| Formula | Symmetry | Functional | Average speed of sound [km s⁻¹] |
|---|---|---|---|
| Lu3MgAs3Te | P4/nmm | ML-r²SCAN+rVV10 | 2.75 |
| FeCoB8 | Pmn21 | ML-r²SCAN | 6.82 |
| CaSnAs2 | I-42d | ML-r²SCAN+rVV10 | 1.58 |
| BaSc2Te4 | Cmcm | ML-r²SCAN+rVV10 | 2.33 |
| Zr2ZnMg2 | C2/m | ML-r²SCAN | 2.89 |
| Ge2Mg3Ru2 | P41212 | ML-r²SCAN | 3.44 |
| ScZr6Rh2 | C2/m | ML-r²SCAN | 2.77 |
| SrPdCuZn | R3m | ML-r²SCAN | 2.24 |
| Sr10Ca3Ge7Pd24Au2 | P2221 | ML-r²SCAN | 2.23 |
| RuPt2B2C | I4/mmm | ML-r²SCAN | 3.33 |
| Hg3AsTe4 | I-42m | ML-r²SCAN+rVV10 | 1.23 |
| Cr3RuGa2 | Immm | ML-r²SCAN | 3.41 |